Estimates, from a fitted model

For each compound: ML-estimated bandgap [eV]; ML-estimated highest zone-center phonon frequency [cm⁻¹]
Y1.96Nd0.04Si2O7, 7.08 1100
LiAg3TiS4, 2.07 450
GdLuO3, 5.77 630
Cs2Zn3GeP4, 1.31 360
Gd2Zr2S2O5, 3.21 630
Cs0.75K2.25YP2O8, 7.27 1100
Se0.04Te0.96, 0.36 160
WO2.62F0.38, 3.39 1100
Cs5Bi(PS3)4, 2.38 630
As0.2Sb0.8F5, 6.17 810
Al1.02In1.96Ga1.0098Pd0.0102P4, 2.20 420
Rb1.56Ni0.43Ti7.57O16, 2.69 910
LiGaNi2O4, 3.65 640
Rb2TaAgSe4, 2.26 280
Zn2GeSe4, 2.11 270
NaPr1.9Ti0.1RuO6, 1.33 720
monoclinic RbAsS2 (P21/c), 2.44 390
CsS12Ga5Zn4, 3.40 410
TeHgCl7, 2.68 370
Sr1.96Ca0.04PbO4, 1.89 610
Cs2ZnSi3Te8, 1.71 450
monoclinic Bi0.96Cr0.04SbO4 (C2/c), 2.94 800
Sr2CuAg2(SeO)2, 1.28 440
Si(SeO3)2, 5.75 950
Mg0.18Zn0.82O, 3.64 600
Ca1.7Ni0.3O, 1.47 410
Ba3La2(PSe4)4, 2.31 440
LiNb3Te2O12, 3.54 940
Sm3Ho2Sb3S12, 1.42 340
Ba0.99Sr0.01Pt2S3, 1.64 360
Sr3Ta2CdO9, 4.35 850
Cs3Ta3(BS6)2, 2.16 850